A fitted model's guesses for materials that may not exist (not first-principles results)

Calculations on the NaTaO3–Sr0.5Ba0.5TiO3 heterointerface, pseudomorphic on SrTiO3(001) with an ML model of a dielectric-dependent hybrid + spin-orbit coupling (remark: this method failed a lab check) yield an electron barrier from the first layer into the second of -0.48 eV.
Calculations on 20.5Ga2O3–33.7ZnO–33.7SnO2–12ZrO2 glass (mol%) with ML-r2SCAN+rVV10 (remark: a learned potential made the glass) yield a density of 5.83 g/cm³.
Calculations on the AlP0.0625As0.9375–InP0.75As0.25 heterointerface, pseudomorphic on InP(001) with ML-HSE06 + spin-orbit coupling (remark: this method failed a lab check) yield an electron barrier from the first layer into the second of -0.42 eV.
With ML-r2SCAN with HSE06 band edges, we obtain for a Ti dopant on a Zr site (Ti_Zr) in CaZrV2O8 (space group I-4m2) (remark: further charges may be stable) a transition level above valence band (0/-1) of 3.40 eV.
Calculations on Sc3Ta2VO9 (space group P-3m1) with ML-r2SCAN+U yield a hole mass of 3.8 m_e.
With ML-r2SCAN+rVV10, we obtain for a cubic CoSi(100)/rock-salt NdN(100) stack (remark: this method failed a lab check) a work of separation of 2.05 J/m².
Calculations on Ca3Ta2Fe3P6Rh3 (space group P3m1) with ML-r2SCAN yield a shear modulus of 62 GPa.
With ML-r2SCAN and r2SCAN+rVV10, we obtain for BaSrMg10Sb8 (space group P-3m1) an electronic permittivity of 9.9.